Machine-learning estimates, not calculations

| Compound | Symmetry | Case | Theory | Result |
|---|---|---|---|---|
| rutile GeO2 | - | I_O-K_i complex | estimated HSE06 | fixed-charge binding energy for I_O(+2) + K_i(+1) → I_O–K_i(+3) -0.49 eV |
| wurtzite AlN | P63mc | Si on N's site next to a vacancy of N | surrogate HSE06 | binding energy (positive if they attract) (Si_N(0) + v_N(+1) → Si_N–v_N(+1)) 0.85 eV |